Surrogate-model predictions for materials that may not exist:

| crystal | space group | system | functional | remark | result |
|---|---|---|---|---|---|
| Ge4 Rh6 Yb1 | P63 | - | ML-DFT-r2SCAN | - | G 70 GPa |
| Cmcm LaRh(010) on Pnnm OsSb2(010) | - | - | ML-r2SCAN+rVV10 with HSE06 band edges | this method failed a lab check | n-type Schottky barrier height 0.13 eV |
| Bi1 Sn1 Tl3 | Cmm2 | - | ML-DFT-r2SCAN | - | formation energy 0.05 eV per atom |
| Al2 La6 O1(110) surface | Fm-3m | - | ML-DFT-r2SCAN | - | WF 2.71 eV |
| NbN on c-BN(001) | - | - | ML-r2SCAN with HSE06 band edges | this method failed a lab check | n-type Schottky barrier height 3.68 eV |
| Cd1 Rh4 Ti3 | R-3m | - | ML-DFT-r2SCAN | - | predicted energy band gap 0.00 eV |
| Ca3 Mg1 Te4 | Cmmm | - | ML-r2SCAN+rVV10 | - | bulk elastic modulus 43.6 GPa |
| Al2 Ba3 Sb4 | C2/c | Al self-interstitial (Al_i), at the chemical potential limit most favorable to the defect | ML-r2SCAN+rVV10 with HSE06 band edges | further charges may be stable | defect formation energy at mid-gap 1.89 eV |
| SrIn2S4 (strontium indium sulfide) | Fddd | Ni incorporated on the In sublattice (NiIn) | ML-r2SCAN+rVV10 with HSE06 band edges | further charges may be stable | (0/1+) CTL above the VBM 0.41 eV |
| Pd(111) on HfC(110) (rock salt structure) | - | - | ML-r2SCAN+rVV10 | this method failed a lab check | separation work 4.63 J m-2 |
| Ca2Ag2Mg | C2/c | (001) surface | ML-DFT-r2SCAN | - | WF 3.06 eV |
| Bi2 Cd1 Te4 | I222 | - | ML-DFT-r2SCAN | - | electronic part of the relative permittivity at the r²SCAN level 17.9 |